Learned estimates of DFT results (not simulated directly).

Formula & Method & Remark & Density (d) [g/cm3] \\
\hline
amorphous Te-Ge-Ag (12 at.% Ge and 10 at.% Ag, balance Te) & ML-r2SCAN+rVV10 & a learned potential made the glass & 6.00 \\